Estimates, from a fitted model

Columns: ML-estimated atomic volume [Å³]; ML-estimated thermal conductivity [W m⁻¹ K⁻¹]
Li3BiO4 | 10.2, 3.1
GdRbC2 | 22, 6.0
RbCr5O8 | 11.1, 4.8
Yb0.92Y0.08C4NO9 | 15.1, 3.1
FeAs4 | 17.2, 5.6
Ir2Al | 14.1, 13
Re2Y5O12 | 13.0, 3.7
BiCu2AsO6 | 12.9, 2.3
Tb2Te2S2O13 | 13.9, 1.3
Li1.5Na1.5BO3 | 10.2, 2.3
Mo2Fe2O9 | 14.5, 3.2
Rb3LaP2O8 | 16.3, 1.3
Eu6In11Cu | 28, 7.5
H9Fe2C4I0.16Br1.84NO2 | 12.4, 1.8
Pr2Be2SnO7 | 12.1, 3.0
orthorhombic NaRb2I3 (Pnma, orthorhombic) | 44, 0.74